A fitted model's guesses for real and hypothetical materials (not calculations).

Within ML-DFT (r2SCAN), a neutral In vacancy in Nb2ZnIn (space group I4/mmm) (In-rich) is found to have a defect formation energy of 2.59 eV.
Within ML-DFT (r2SCAN), Va(N)⁰ in RbTi₁₈Al₄N₁₀ (space group P-62m) (N-rich) is found to have a defect formation energy of 4.19 eV.
Within ML-DFT (r2SCAN), Va(Ni)⁰ in NiSe₂O₇ (space group P-1) (Ni-rich) is found to have a defect formation energy of 5.71 eV.
Va(N)⁰ in SrScN (space group C2/m) (N-rich) was studied in ML-DFT (r2SCAN), where its defect formation energy equals 4.00 eV.
A neutral Ge vacancy in HfCoGe (space group Pnma) (Ge-rich) was studied in ML-DFT (r2SCAN), where its defect formation energy equals 3.62 eV.
Within ML-DFT (r2SCAN), Va(Zr)⁰ in Zr₂CuB₂ (space group Cmmm) (Zr-rich) is found to have a defect formation energy of 4.25 eV.
Within ML-r2SCAN+rVV10, Va(O)⁰ in zinc orthotellurate (Zn₃TeO₆) (space group R-3) (O-rich) is found to have a defect formation energy of 3.01 eV.
Va(O)⁰ in Ba₄V₂O₉ (space group P321) (O-rich) was studied in ML-DFT (r2SCAN), where its defect formation energy equals 4.22 eV.
A neutral Ge vacancy in La3Zn2Pt2Ge4 (space group Immm) (Ge-rich) was studied in ML-DFT (r2SCAN), where its defect formation energy equals 2.09 eV.
Va(O)⁰ in BaMg(SO₄)₂ (space group R-3) (O-rich) was studied in ML-DFT (r2SCAN), where its defect formation energy equals 3.16 eV.
Within ML-DFT (r2SCAN), Va(Zn)⁰ in InZn₅As (space group P4/mmm) (Zn-rich) is found to have a defect formation energy of -0.27 eV.
Va(La)⁰ in LaBiPdS₅ (space group P2₁) (La-rich) was studied in ML-r2SCAN+rVV10, where its defect formation energy equals 7.97 eV.
Within ML-DFT (r2SCAN), Va(Ni)⁰ in Fe₈Ni₁₅Ru₅ (space group I4/mmm) (Ni-rich) is found to have a defect formation energy of 1.56 eV.
Va(W)⁰ in AlTaWO₇ (space group P2₁) (W-rich) was studied in ML-DFT (r2SCAN), where its defect formation energy equals 14.87 eV.
Within ML-DFT (r2SCAN), Va(C)⁰ in GaSiCN (space group I2₁2₁2₁) (C-rich) is found to have a defect formation energy of 3.43 eV.
Va(O)⁰ in K₄MgCrMo₂O₁₂ (space group P-3) (O-rich) was studied in ML-DFT (r2SCAN), where its defect formation energy equals 2.34 eV.